Within ML-DFT (r2SCAN), La3PSi6O18 (P1) is found to have a formation energy of -3.14 eV/atom.